A fitted model's guesses for known or invented materials (not simulated directly)

* I41/amd Sn(100) on P21/m MoTe2(001): ML-r²SCAN+rVV10 (remark: this method failed a lab check) W_sep 0.46 J m⁻²
* Fm-3m YSe(100) on I4/mcm Ba3TiS5(001): ML-r²SCAN+rVV10 (remark: this method failed a lab check) W_sep 0.67 J m⁻²
* tetragonal AlInAs2(100) [zincblende (110)] on hexagonal Si3N4(10-10): ML-r²SCAN+rVV10 (remark: this method failed a lab check) W_sep 1.80 J m⁻²
* trigonal MgI2(0001) on tetragonal NbIr(101): ML-r²SCAN+rVV10 (remark: this method failed a lab check) W_sep 0.58 J m⁻²